{"compound": "TiSnBiSbSe9", "space_group": "C2/m", "method": "ML-r2SCAN+rVV10", "modulus of rigidity [GPa]": 16.4}
{"compound": "MgZn6Ga6", "space_group": "Immm", "method": "ML-r2SCAN meta-GGA", "modulus of rigidity [GPa]": 18.1}